# Properties predicted by machine learning for materials that may not exist (not simulated directly)

ML-r2SCAN run on Sr2CoRhHf4 in Amm2 finished: free-carrier plasma frequency = 2.52 eV
ML-r2SCAN run on Al4In2La3 in #12 finished: free-carrier plasma frequency = 3.02 eV
ML-r2SCAN run on La3In2Al in P-3m1 finished: free-carrier plasma frequency = 2.87 eV
ML-r2SCAN run on GaZn2Pt4 in #71 finished: free-carrier plasma frequency = 6.10 eV